Estimates for ideal, clean interfaces

At the surrogate r2SCAN+rVV10 level, V3Si(100) (Pm-3n) with a ZrB2(10-11) (P6/mmm) overlayer shows a W_sep of 3.98 J m-2.
At the surrogate r2SCAN+rVV10 level, YNiSb(110) (F-43m) with a KAuO2(001) (Pmmm) overlayer shows a W_sep of 0.4 J m-2.
According to surrogate r2SCAN+rVV10, Co(110) (Fm-3m) with a ZrS(001) (P4/nmm) overlayer has a W_sep of 2.28 J m-2.
According to surrogate r2SCAN+rVV10, C(111) (Fd-3m) with an YbPd(111) (Pm-3m) overlayer (remark: this method failed a lab check: work of separation) has a W_sep of 3.44 J m-2.
According to surrogate r2SCAN+rVV10, the Mo-terminated cubic perovskite-structured SrMoO3(001)/CoAl(110) interface (remark: this method has passed no lab check, and failed one on pairs that react) has a W_sep of 2.22 J m-2.
According to surrogate r2SCAN+rVV10, LaInO3(001) (Pnma) with a Pd(110) (Fm-3m) overlayer (remark: this method failed a lab check: work of separation) has a W_sep of 1.71 J m-2.
At the surrogate r2SCAN+rVV10 level, NiGe(001) (Pnma) with a FeAl6(100) (Cmcm) overlayer shows a W_sep of 2.64 J m-2.
At the surrogate r2SCAN+rVV10 level, C2/m CoGe(100) on Pnma ScAlO3(100) (remark: this method failed a lab check: work of separation) shows a W_sep of 1.44 J m-2.
According to surrogate r2SCAN+rVV10, Al2O3(0001) (R-3c) with a MnPt(110) (P4/mmm) overlayer (remark: this method failed a lab check: work of separation) has a W_sep of 1.7 J m-2.
At the surrogate r2SCAN+rVV10 level, Cu3Al(021) (Pmmn) with a Ru2Si(001) (Pnma) overlayer shows a W_sep of 3.89 J m-2.
According to surrogate r2SCAN+rVV10, Fm-3m LaMg3(100) on Fm-3m Au(100) has a W_sep of 3.01 J m-2.
According to surrogate r2SCAN+rVV10, Cd(10-10) (P6_3/mmc) with a MoTe2(001) (P2_1/m) overlayer has a W_sep of 0.55 J m-2.
According to surrogate r2SCAN+rVV10, P-31m Ta2N(0001) on P63/mmc NiSb(0001) has a W_sep of 4.45 J m-2.
According to surrogate r2SCAN+rVV10, YSi(010) (Cmcm) with a Nb5B6(010) (Cmmm) overlayer has a W_sep of 2.38 J m-2.
According to surrogate r2SCAN+rVV10, HfC(100) (Fm-3m) with a Nb3Al2C(100) (P4_132) overlayer has a W_sep of 3.31 J m-2.
According to surrogate r2SCAN+rVV10, Ru(0001) (P6_3/mmc) with a HoTe(100) (Fm-3m) overlayer has a W_sep of 2.51 J m-2.
At the surrogate r2SCAN+rVV10 level, V2B3(010) (Cmcm) with a Tl(10-10) (P6_3/mmc) overlayer shows a W_sep of 2.27 J m-2.
According to surrogate r2SCAN+rVV10, Pnma HfSi(210) on P-3m1 CaMg2As2(0001) (remark: this method failed a lab check: work of separation) has a W_sep of 1.1 J m-2.
At the surrogate r2SCAN+rVV10 level, Pm-3m TaIr3(111) on P4/mmm CoPt(101) shows a W_sep of 4.96 J m-2.
At the surrogate r2SCAN+rVV10 level, Sr3BiN(110) (Pm-3m) with a SrZrO3(110) (Pm-3m) overlayer shows a W_sep of 0.61 J m-2.
According to surrogate r2SCAN+rVV10, I4/mcm Ta2B(101) on I41/amd YSi2(103) has a W_sep of 3.89 J m-2.
At the surrogate r2SCAN+rVV10 level, Cu2ZnSnS4(001) (I-4) with a Cu3TaSe4(100) (P-43m) overlayer shows a W_sep of 1.22 J m-2.
According to surrogate r2SCAN+rVV10, I4/mmm ZrAl3(001) on P4/mmm MnPt(001) has a W_sep of 4.54 J m-2.
According to surrogate r2SCAN+rVV10, Ccce AuSn4(010) on P42/mnm MgTa2O6(100) (remark: this method failed a lab check: work of separation) has a W_sep of 0.41 J m-2.